CdS0.375Se0.625/In0.8125Al0.1875As on InP(001) by ML-HSE06 + spin-orbit coupling (remark: this method failed a lab check) → VBO (CdS0.375Se0.625 − In0.8125Al0.1875As) -0.9 eV
stack of two AsSe2 monolayers by ML-r2SCAN+rVV10 (remark: this method failed a lab check) → W_sep 0.30 J/m^2
Al2FeYO8 (P-1) by ML-r2SCAN+U and HSE06 → εs 16
Ca5BaTe6 (C2/m), I substitutional on Te by ML-HSE06 (remark: further charges may be stable) → donor level (+/0) above Ev 2.3 eV